At the ML-r2SCAN+rVV10 with HSE06 band edges level, the t-ZrO$_2$(100)/BaMg$_2$Bi$_2$(0001) interface shows a band offset VBM(ZrO$_2$) − VBM(BaMg$_2$Bi$_2$) of -4.70 eV.
According to ML-r2SCAN+rVV10 with HSE06 band edges, the KAuO$_2$(010)/Si(110) interface has a band offset VBM(KAuO$_2$) − VBM(Si) of -0.52 eV.